At the ML-HSE level, rhombohedral Br1 Cl3 In3 in No. 161 shows a predicted band gap of 0.04 eV. At the ML-r2SCAN+rVV10 level, Fm-3m CaF2(111) on I41/a HfGeO4(001), fit 2 (remark: this method failed a lab check) shows a work of separation of 0.96 J/m². At the ML-r²SCAN level, orthorhombic Ag1 Hg1 La6 Mg7 in No. 65 shows a bulk modulus of 38.4 GPa. According to ML-r2SCAN on a learned potential's paths, Y migration by the interstitial mechanism in Y2Ni5C3 in P4/mbm (path: the easiest) has a migration barrier of 1.49 eV. At the ML-r²SCAN level, the CdZnTe2 (001)/Ni3B interface shows an interface energy of 1.29 J/m². At the ML-r²SCAN level, an isolated S impurity in cubic iridium (Ir) in No. 225 shows a heat of solution from its element of 2.83 eV. At the ML-BEEF-vdW, on RPBE's structures level, a (0 0 1) slab of monoclinic C1 Ga2 Sn2 in No. 7 shows an adsorption energy of H by BEEF-vdW of 0.14 eV. According to ML-DD-r2SCANH, triclinic P2 Se7 W1 in No. 2 has a predicted band gap of 1.65 eV. According to ML-r²SCAN, monoclinic O6 Pt2 Sb1 Tm1 in No. 14 (remark: without LO-TO splitting) has a highest zone-center phonon of 721 cm-1. According to ML-HSE, a (1 1 0) slab of monoclinic B1 Li3 Se3 in No. 15 (from the bulk band edges) has an ionization potential of 5.76 eV. At the ML-r2SCAN+rVV10 level, orthorhombic Ag2 Pb1 Se3 in No. 36 shows a predicted band gap of 0.00 eV. According to ML-r2SCAN+rVV10, amorphous As0.27Se0.37S0.36 (remark: a learned potential made the glass) has a formation energy of 0.01 eV/atom. According to ML-r²SCAN, trigonal Hf7 N10 Si2 in No. 164 has a bulk modulus of 218 GPa. At the ML-r2SCAN with HSE06 band edges level, Te on As's site in ZnAs2 in P21/c (remark: further charges may be stable) shows a transition level above valence band (0/-1) of 0.78 eV. According to ML-r2SCAN with hybrid band edges, the amorphous Mg0.6Hf0.4O1.4/InAlAs2 insulator-semiconductor interface (remark: a learned potential made the glass; this method failed a lab check) has an electron barrier of 1.79 eV. According to ML-r²SCAN, orthorhombic Ag2 S1 Sn1 Te2 in No. 36 has an electronic permittivity by r2SCAN of 12.0. At the ML-HSE06 with spin–orbit coupling level, an In0.25Ga0.75As0.3125Sb0.6875/AlxGa1−xSb (x = 0.125) heterostructure, pseudomorphic on InAs(001) (remark: this method failed a lab check) shows a hole barrier from the first layer into the second of -0.06 eV. At the ML-r2SCAN+rVV10 level, a neutral Li vacancy in Cs2Li2SnTeS3 in P-1 (Li-rich) shows a formation energy of 3.22 eV. At the ML-r2SCAN+rVV10 level, K2PbSeS in P21/m shows a formation energy of -1.06 eV/atom. At the ML-r2SCAN+U+rVV10 level, monoclinic Br8 Eu1 Fe2 in No. 12 shows an electron effective mass of 4.5 m_e. At the ML-r²SCAN level, SrMgNiGe in R3m shows a predicted band gap of 0.00 eV. At the ML-r2SCAN+rVV10 level, tetragonal Cd2 In1 Na1 S4 in No. 121 shows a predicted band gap of 1.94 eV. According to ML-r2SCAN+rVV10, Fm-3m Mg2Sn (111) deposited on I-42d SiO2 (100) (remark: this method failed a lab check) has a work of separation of 1.86 J/m². According to ML-r²SCAN, a neutral missing beryllium atom (v(Be)) in tetragonal Be1 In2 N4 Si1 in No. 121 (beryllium chemical potential at its upper limit) has a formation energy of 5.94 eV. According to ML-r2SCAN with HSE06 band edges, a fluorine atom occupying a tellurium lattice site (F(Te)) in tetragonal Al2 Te4 U1 in No. 126 (remark: further charges may be stable) has a transition level above valence band (+1/0) of 0.93 eV. According to ML-r²SCAN, tetragonal Al1 Li1 S4 Zr1 in No. 82 has a static dielectric constant of 9.2. According to ML-r²SCAN, hexagonal Ga2 Rh1 Zr6 in No. 189 has a shear modulus of 52 GPa. According to ML-r2SCAN+rVV10 with HSE06 band edges, a phosphorus atom occupying a tellurium lattice site (P(Te)) in rhombohedral Al2 Te6 Zn3 in No. 146 (remark: further charges may be stable) has a transition level above valence band (0/-1) of 0.25 eV. At the ML-r²SCAN level, Sr2Ni3Ga5 in Ibam shows a plasma frequency of 3.16 eV. At the ML-HSE06 with spin–orbit coupling level, an InxGa1−xAs (x = 0.1875)/InxGa1−xSb (x = 0.4375) heterostructure, pseudomorphic on GaAs(110) (remark: this method failed a lab check) shows a hole barrier from the first layer into the second of -1.24 eV. According to ML-r2SCAN with HSE06's shift, amorphous Y39Si34Al27 oxynitride with 60% N (remark: a learned potential made the glass; this method failed a lab check) has a predicted Tauc gap of 4.02 eV. At the ML-r²SCAN level, tetragonal Ag2 Cd1 O4 in No. 88 (T/K = 300) shows an isotopically pure lattice thermal conductivity of 6.9 W/(m K).